Machine-learning estimates for materials that may not exist (not calculations).

Formula; Space group; Theory; max. longitudinal piezo coefficient d [pC/N]
Mg4O3Te; P-43m; ML-DFT-r2SCAN; 6
Na3Y3(BO3)4; No. 186; ML-DFT-r2SCAN; 6
CsAlO2; P41212; ML-DFT-r2SCAN; 0
CdAl2Se4; I-4; ML-r2SCAN+rVV10 and r2SCAN; 4
Sr2YCu2AlO7; No. 46; ML-r2SCAN+U and HSE06; 3
AgCoRhBr6; No. 149; ML-r2SCAN+U and HSE06; 2
Ba3Sb4; No. 43; ML-r2SCAN+rVV10 and r2SCAN; 4
Ag6Au2Se3S; C2; ML-r2SCAN+U and HSE06; 8
K2Ge2SbP; P63mc; ML-r2SCAN+rVV10 and r2SCAN; 3
CsK3Ag3Hg4AuSe8; No. 146; ML-r2SCAN+rVV10 and r2SCAN; 9
LiGaSi; F-43m; ML-DFT-r2SCAN; 2
KCoPtF6; No. 149; ML-r2SCAN+U and HSE06; 1
BaZn(InO3)F; No. 174; ML-DFT-r2SCAN; 5
NaScO2; P41212; ML-DFT-r2SCAN; 0
BeAl10O16; R3m; ML-DFT-r2SCAN; 1
Ta7O16(BO3); No. 6; ML-DFT-r2SCAN; 3